# Properties predicted by machine learning for real and hypothetical materials (not first-principles results)

When orthorhombic HgMg2Se3 [#36] (T = 300 K) is calculated with ML-r²SCAN+rVV10, the frequency at 50% cumulative lattice thermal conductivity is 25.0 cm-1. We ran ML-r²SCAN on monoclinic Mg2Cu2Ga [#15] and found that its atomic volume is 16.0 Å3/atom.